ML estimates for possibly hypothetical materials (not simulated directly)

Task: estimate the ML-r²SCAN result for BaGe2Ga2 [P4/nmm].
Answer: energy width ΔE of the hyperbolic window 0.546 eV